ML estimates for real and hypothetical materials (not first-principles results):

At the ML-HSE06 level, ordered Sr0.375Ca0.625Te (space group Pm, #6) shows an estimated band gap of 2.31 eV.

At the ML-r2SCAN level, Sc3GaAl2 (space group P4/mmm) shows a shear modulus of 43.8 GPa.

According to ML-r²SCAN+rVV10 with HSE06 band edges, nickel ditelluride (0001) deposited on monoclinic gallium oxide (100) (remark: this method failed a lab check) has an electron barrier of 0.90 eV.

According to ML-r²SCAN with hybrid band edges, amorphous Si0.6Ho0.4O1.1N0.47 on InGaAs2 (remark: a learned potential made the glass; this method failed a lab check; 4f levels left out) has an electron barrier of 3.26 eV.